All results below come from a machine-learned surrogate that estimates what the named method would give; none is a calculation or measurement. Some random noise has been added.

Evaluating the segregation energy (best interface site versus semiconductor bulk, negative values favour pile-up) for a single C interstitial sitting between the TiAl3 film and the Ge(111) surface (remark: an idealized interface) with estimated r2SCAN gives about -2.7 eV.
Within the estimated r2SCAN approximation, the interfacial dopant segregation energy for an extra S atom between lattice sites at the interface that Si(110) forms with NbGe2 (remark: an idealized interface) takes the value -2.6 eV.
The entry for the Se-on-Si substitution at the buried interface of TaB (relaxed from COD 2310099)-covered SiGe(110) (remark: an idealized interface) records the estimated r2SCAN interfacial dopant segregation energy as -2.4 eV.
For Bi on a host lattice site at the interface of Ir2Si on Si(111) (remark: an idealized interface), the segregation energy per atom (most stable interface position minus a position inside the semiconductor) expected from estimated r2SCAN is -1.3 eV.
